# Learned estimates of DFT results for real and hypothetical materials (not simulated directly)

When a film of cubic PbTe (100) on orthorhombic BaTiO3 (010) is calculated with ML-r2SCAN+rVV10 with HSE06 band edges, the ΔE_v (film relative to the substrate) is 2.71 eV. When a film of β-Ba2TiO4 (10-1) on cubic Sc2O3 (100) is calculated with ML-r2SCAN+rVV10 with HSE06 band edges, the ΔE_v (film relative to the substrate) is 0.07 eV.